Task: estimate the ML-r2SCAN with spin–orbit coupling result for TaOF3 (P212121).
Answer: r2SCAN band gap with spin-orbit coupling 4.65 eV

Task: estimate the ML-r2SCAN result for Cu<sub>11</sub>NiZn (C2/m, monoclinic).
Answer: lowest free-carrier plasma energy 6.66 eV

Task: estimate the ML-r2SCAN result for V<sub>4</sub>NaO<sub>10</sub> (Cm, monoclinic).
Answer: magnetization 0.057 T

Task: estimate the ML-r2SCAN+rVV10 result for CeK<sub>3</sub>Sb<sub>2</sub>Se<sub>6</sub> (C2/m, monoclinic).
Answer: magnetization 0.039 T

Q: What does ML-r2SCAN give for Mn<sub>8</sub>NaB<sub>12</sub> (P-6m2, hexagonal)?
A: The abs(P(E<sub>F</sub>)) is 1.8 %.

Q: What does ML-r2SCAN give for HfSnSb4As2W2O20 (P-1)?
A: The band gap pressure coefficient is -82 meV/GPa.

Q: What does ML-r2SCAN give for Ru<sub>4</sub>Pd<sub>4</sub>Sn<sub>3</sub>Zn<sub>14</sub>Sc<sub>7</sub> (P4mm, tetragonal)?
A: The stiffness matrix element C<sub>66</sub> is 59.3 GPa.

Q: What does ML-r2SCAN give for Ba<sub>2</sub>CO<sub>4</sub> (Pnma, orthorhombic)?
A: The speed of sound (longitudinal) is 4.51 km/s.

Task: estimate the ML-r2SCAN+U result for VNaF<sub>4</sub> (Cmmm, orthorhombic).
Answer: predicted ∂E<sub>g</sub>/∂(ln V) 0.44 eV

Task: estimate the ML-r2SCAN result for Y2HfTa4Ga2Ni9 (I-4m2).
Answer: formation energy per atom including spin-orbit coupling -0.39 eV/atom

Task: estimate the ML-r2SCAN+rVV10 shifted to the HSE06 gap result for CaBiCsS<sub>3</sub> (P2<sub>1</sub>/m, monoclinic).
Answer: lowest photon energy with direct absorption coefficient α<sub>dir</sub> ≥ 10 μm⁻¹ 3.23 eV

Q: What does ML-r2SCAN give for PdLa<sub>2</sub>CaO<sub>6</sub> (P2<sub>1</sub>/c, monoclinic)?
A: The phonon free energy at 600 K is -70 meV per atom.

Q: What does ML-r2SCAN give for Rh<sub>9</sub>WY<sub>2</sub> (P4/mmm, tetragonal)?
A: The stiffness matrix element C<sub>13</sub> is 160 GPa.

Task: estimate the ML-r2SCAN+U result for Ag<sub>2</sub>AsO<sub>4</sub> (I4<sub>1</sub>/amd, tetragonal).
Answer: ρλ 49.5 ×10⁻¹⁶ Ω m²

Q: What does an ML model of an independent-particle absorption spectrum (r2SCAN+rVV10, shifted to HSE06's gap) give for HfLiCsSe<sub>3</sub> (Cmcm, orthorhombic)?
A: The optical constant n at 589 nm is 2.79.

Q: What does ML-r2SCAN give for Rb4Au7Sn2 (R-3m)?
A: The bulk modulus is 37 GPa.